Estimated by a model fitted to DFT

Pbam Y4C5(010) on F-43m GaN(110); estimated r2SCAN+rVV10 (remark: this method failed a lab check: work of separation); interfacial work of separation: 2.09 J m⁻²
Nb21S8(100) (I4/m) on top of ZrH2(101) (I4/mmm); estimated r2SCAN+rVV10; interfacial work of separation: 2.42 J m⁻²
Pm-3m Ti3InN(100) on Fm-3m TaN(100); estimated r2SCAN+rVV10; interfacial work of separation: 2.92 J m⁻²
Cu(001)/C-terminated Ti3AlC(111) interface; estimated r2SCAN+rVV10 (remark: this method has passed no lab check, and failed one on pairs that react); interfacial work of separation: 3.48 J m⁻²
MoO2(101) (P42/mnm) on top of CoAl(110) (Pm-3m); estimated r2SCAN+rVV10; interfacial work of separation: 2.55 J m⁻²
Pd7Se4(010) (P21212) on top of Cu3Sn(100) (Pmmn); estimated r2SCAN+rVV10; interfacial work of separation: 2.16 J m⁻²
Zr(0001) on VN(001) (rock salt structure); estimated r2SCAN+rVV10 (remark: this method has passed no lab check, and failed one on pairs that react); interfacial work of separation: 3.56 J m⁻²
W2B(101) (I4/mcm) on top of BaS(100) (Fm-3m); estimated r2SCAN+rVV10 (remark: this method failed a lab check: work of separation); interfacial work of separation: 1.5 J m⁻²
TiSi2(010) (Cmcm) on top of MnF2(100) (P42/mnm); estimated r2SCAN+rVV10 (remark: this method failed a lab check: work of separation); interfacial work of separation: 1.46 J m⁻²
YGe(010) (Cmcm) on top of TaO2(110) (P42/mnm); estimated r2SCAN+rVV10; interfacial work of separation: 1.83 J m⁻²
WB2(0001) (P63/mmc) on top of VN(100) (Fm-3m); estimated r2SCAN+rVV10; interfacial work of separation: 3.36 J m⁻²
TiAl3(101) (I4/mmm) on top of TbMg(100) (Pm-3m); estimated r2SCAN+rVV10; interfacial work of separation: 2.71 J m⁻²
Be(0001) on LiCl(110) (rock salt structure); estimated r2SCAN+rVV10 (remark: this method failed a lab check: a work of adhesion's change between two substrates); interfacial work of separation: 0.31 J m⁻²
TaIr3(100) (Pm-3m) on top of SnTe(111) (Fm-3m); estimated r2SCAN+rVV10 (remark: this method failed a lab check: work of separation); interfacial work of separation: 2.17 J m⁻²
Pt2Si(101) (I4/mmm) on top of CdAs2(100) (I4122); estimated r2SCAN+rVV10 (remark: this method failed a lab check: work of separation); interfacial work of separation: 1.41 J m⁻²
Ni(100) (Fm-3m) on top of KO(110) (Cmce); estimated r2SCAN+rVV10 (remark: this method failed a lab check: work of separation); interfacial work of separation: 0.86 J m⁻²
Sc(0001) on TiAl-ended Ti3AlC(001) (antiperovskite structure); estimated r2SCAN+rVV10 (remark: this method has passed no lab check, and failed one on pairs that react); interfacial work of separation: 3.02 J m⁻²
I4/mcm Ni2B(101) on I4/mcm Fe2B(101); estimated r2SCAN+rVV10; interfacial work of separation: 4.89 J m⁻²
Ru5Si3(010) (Pbam) on top of La2O2S(01-11) (P-3m1); estimated r2SCAN+rVV10 (remark: this method failed a lab check: work of separation); interfacial work of separation: 1.32 J m⁻²
Mo(110)/LiGaO2(100) interface; estimated r2SCAN+rVV10 (remark: this method failed a lab check: a work of adhesion's change between two substrates); interfacial work of separation: 2.64 J m⁻²
Al(001)/Mo2B(101) interface; estimated r2SCAN+rVV10 (remark: this method has passed no lab check, and failed one on pairs that react); interfacial work of separation: 4.1 J m⁻²
Ga(111) (Cmce) on top of Mo3Si(110) (Pm-3n); estimated r2SCAN+rVV10; interfacial work of separation: 4.41 J m⁻²
FePd(101) (P4/mmm) on top of YGe(010) (Cmcm); estimated r2SCAN+rVV10; interfacial work of separation: 2.77 J m⁻²
MgO2H2(0001) (P-3m1) on top of NdAlO3(10-11) (R-3c); estimated r2SCAN+rVV10; interfacial work of separation: 0.89 J m⁻²